Estimated by a model fitted to DFT

## Pm-3n Mo3Si(100) on I4/mcm Ta5Si3(211)
estimated r2SCAN+rVV10 results
work of separation: 4.56 J/m²

## YRh₂(100) (Fd-3m)/Ni₃Sn₄(001) (C2/m) stack
estimated r2SCAN+rVV10 results
work of separation: 2.79 J/m²

## Al(100) (Fm-3m)/Ti₃Se₄(10-10) (P6₃/m) stack
estimated r2SCAN+rVV10 results
work of separation: 1.35 J/m²

## CsGeI₃(11-20) (R3m)/RbBr(110) (Fm-3m) stack
estimated r2SCAN+rVV10 results
work of separation: 0.2 J/m²

## Ni₃Si(110) (Pm-3m)/MgSb₂O₆(101) (P4₂/mnm) stack
estimated r2SCAN+rVV10 results
remark: this method failed a lab check: work of separation
work of separation: 2 J/m²

## Pd(111) deposited on TaSi₂(10−11)
estimated r2SCAN+rVV10 results
remark: this method has passed no lab check, and failed one on pairs that react
work of separation: 4.27 J/m²

## Fm-3m LaS(100) on Pbam PbZrO3(001)
estimated r2SCAN+rVV10 results
remark: this method failed a lab check: work of separation
work of separation: 2.08 J/m²

## GaSe(0001) (P-6m2)/SnO₂(100) (P4₂/mnm) stack
estimated r2SCAN+rVV10 results
work of separation: 0.33 J/m²

## Pm-3m NiAl(110) on P-6m2 NbN(10-11)
estimated r2SCAN+rVV10 results
work of separation: 3.32 J/m²

## CdSe(110) (F-43m)/BeSe(110) (F-43m) stack
estimated r2SCAN+rVV10 results
work of separation: 0.27 J/m²

## P63/mmc La(0001) on Fddd TiSi2(001)
estimated r2SCAN+rVV10 results
work of separation: 2.68 J/m²

## CdZnTe₂(001) (P-4m2) [zincblende (100)]/Li₃Sb(110) (Fm-3m) stack
estimated r2SCAN+rVV10 results
work of separation: 0.81 J/m²

## Os(0001) deposited on B-terminated W₂B(001)
estimated r2SCAN+rVV10 results
remark: this method has passed no lab check, and failed one on pairs that react
work of separation: 4.92 J/m²

## TiC(100) (Fm-3m)/SiO₂(101) (I-42d) stack
estimated r2SCAN+rVV10 results
remark: this method failed a lab check: work of separation
work of separation: 1.52 J/m²

## Sc₅Ge₃(10-10) (P6₃/mcm)/V₃B₂(201) (P4/mbm) stack
estimated r2SCAN+rVV10 results
work of separation: 3.92 J/m²

## LiZnP(110) (F-43m)/RuSb₂(110) (Pnnm) stack
estimated r2SCAN+rVV10 results
work of separation: 0.69 J/m²

## BaNb₄O₆(001) (P4/mmm)/Cu₃Ge(001) (Pmmn) stack
estimated r2SCAN+rVV10 results
work of separation: 1.14 J/m²

## TaMoN(001) (P4/nmm)/SrMg₂N₂(0001) (P-3m1) stack
estimated r2SCAN+rVV10 results
remark: this method failed a lab check: work of separation
work of separation: 1.56 J/m²

## MoP(10-11) (P-6m2)/TaGe₂(10-11) (P6₂22) stack
estimated r2SCAN+rVV10 results
work of separation: 2.89 J/m²

## I23 Bi12SiO20(100) on Fm-3m NaI(100)
estimated r2SCAN+rVV10 results
work of separation: 0.47 J/m²

## Sn(100) (I4₁/amd)/Co₂B(101) (I4/mcm) stack
estimated r2SCAN+rVV10 results
work of separation: 2.71 J/m²

## BeO(10-10) (P6₃mc)/CaBr₂(100) (Pnnm) stack
estimated r2SCAN+rVV10 results
work of separation: 0.58 J/m²

## IrGe₄(10-11) (P3₁21)/Ho(0001) (P6₃/mmc) stack
estimated r2SCAN+rVV10 results
work of separation: 3.2 J/m²

## Sc₂C(0001) (P-3m1)/TiRu(111) (Pm-3m) stack
estimated r2SCAN+rVV10 results
work of separation: 3.54 J/m²